Surrogate-model predictions

1. NbAs(101)/Ba2PCl(0001) stack: estimated r2SCAN+rVV10 (remark: this method failed a lab check: work of separation) work of separation 0.84 J/m²
2. Si(111)/Ag2MoO4(111) stack: estimated r2SCAN+rVV10 work of separation 1.85 J/m²
3. R-3m RbTbSe2(11-20) on P-3m1 SrMg2Sb2(0001): estimated r2SCAN+rVV10 work of separation 0.71 J/m²
4. R-3m Bi(01-12) on I-42d CuGaSe2(110): estimated r2SCAN+rVV10 (remark: this method failed a lab check: work of separation) work of separation 0.49 J/m²
5. RuAs2(101)/BaZrO3(100) stack: estimated r2SCAN+rVV10 work of separation 1.16 J/m²
6. CaTi2O4(010)/NbSe2(0001) stack: estimated r2SCAN+rVV10 work of separation 1.36 J/m²
7. Pbcn W2C(111) on Cmcm BaCu4S3(021): estimated r2SCAN+rVV10 (remark: this method failed a lab check: work of separation) work of separation 2.65 J/m²
8. Fm-3m RbI(100) on P63/mmc Li3P(0001): estimated r2SCAN+rVV10 work of separation 0.27 J/m²
9. cubic TaN(100)/BaAg2(112) stack: estimated r2SCAN+rVV10 work of separation 1.1 J/m²
10. Fm-3m Co2MnGa(100) on C2/m Pt3Si(110): estimated r2SCAN+rVV10 work of separation 4.38 J/m²
11. PdSi(101)/VRh3(100) stack: estimated r2SCAN+rVV10 work of separation 3.93 J/m²
12. bcc W(100)/Cu2CdGeS4(010) stack: estimated r2SCAN+rVV10 (remark: this method failed a lab check: work of separation) work of separation 3.01 J/m²
13. NdMg2(111)/SrSe(100) stack: estimated r2SCAN+rVV10 (remark: this method failed a lab check: work of separation) work of separation 0.82 J/m²
14. Bi12GeO20(100)/tetragonal ZrO2(001) stack: estimated r2SCAN+rVV10 work of separation 1.36 J/m²
15. BeAl2O4(100)/BaSrTi2O6(110) [perovskite (100)] stack: estimated r2SCAN+rVV10 work of separation 1.99 J/m²
16. Pm-3m SrTl(100) on Pm-3m SrZrO3(110): estimated r2SCAN+rVV10 (remark: this method failed a lab check: work of separation) work of separation 1.01 J/m²
17. Au(110)/Nb(111) stack: estimated r2SCAN+rVV10 work of separation 4.16 J/m²
18. hexagonal NbN(10-10)/VTc(110) stack: estimated r2SCAN+rVV10 work of separation 3.94 J/m²
19. K2PtCl6(100)/LiO(10-12) stack: estimated r2SCAN+rVV10 work of separation 0.76 J/m²
20. InTe(111)/ZrPtGe(001) stack: estimated r2SCAN+rVV10 work of separation 1.79 J/m²
21. P63/mmc Ti(0001) on Fm-3m LaP(100): estimated r2SCAN+rVV10 (remark: this method failed a lab check: work of separation) work of separation 2.43 J/m²
22. Mg(10-11)/Ti2GaC(0001) stack: estimated r2SCAN+rVV10 work of separation 2.67 J/m²
23. YI3(0001)/cubic ZrO2(111) stack: estimated r2SCAN+rVV10 work of separation 0.31 J/m²
24. Pm-3m LaMg(110) on Pbcn CaNb2O6(100): estimated r2SCAN+rVV10 (remark: this method failed a lab check: work of separation) work of separation 1.22 J/m²
25. Pt3Si(11-1)/TiSi2(001) [Fddd] stack: estimated r2SCAN+rVV10 work of separation 3.84 J/m²
26. Pt2Ge3(001)/Nb3B4(001) stack: estimated r2SCAN+rVV10 work of separation 3.62 J/m²
27. TiN(100)/Na3P(0001) stack: estimated r2SCAN+rVV10 (remark: this method failed a lab check: work of separation) work of separation 0.47 J/m²
28. Sr3Sn2O7(100)/Cu2S(101) stack: estimated r2SCAN+rVV10 work of separation 0.76 J/m²
29. GaF3(10-14)/CsBr(110) stack: estimated r2SCAN+rVV10 work of separation 0.43 J/m²
30. TaN(10-11) [P-6m2]/tetragonal YSi2(101) stack: estimated r2SCAN+rVV10 work of separation 3.02 J/m²
31. InF3(01-12)/TiS2(0001) stack: estimated r2SCAN+rVV10 work of separation 0.27 J/m²
32. CuAu(101) on a TaN-terminated tungsten carbide-structured TaN(10−11) substrate: estimated r2SCAN+rVV10 (remark: this method has passed no lab check, and failed one on pairs that react) work of separation 2.4 J/m²